Machine-learning estimates, not calculations

formula; theory; remark; work of separation [J/m²]
B2 ErMg(111) covered by hexagonal Nb4AlC3(0001); ML-predicted r2SCAN+rVV10; -; 3.27
cubic ScAs(100) covered by orthorhombic Ag3Sn(001); ML-predicted r2SCAN+rVV10; -; 0.99
SiO2(001) (I-42d) covered by hexagonal VP(10-10); ML-predicted r2SCAN+rVV10; this method failed a lab check: work of separation; 1.46
P63/mmc Sr(0001) on Fddd TiSi2(001); ML-predicted r2SCAN+rVV10; -; 1.7
Im-3m Ta(100) on P63/mmc AuSn(10-10); ML-predicted r2SCAN+rVV10; -; 3.2
tetragonal MnIr(112) covered by orthorhombic BaAg2(112); ML-predicted r2SCAN+rVV10; -; 2.35
Fm-3m CaO(100) on Fm-3m KBr(100); ML-predicted r2SCAN+rVV10; -; 0.32
P63/mmc Tc(0001) on Pnma SnSe(100); ML-predicted r2SCAN+rVV10; this method failed a lab check: work of separation; 1.94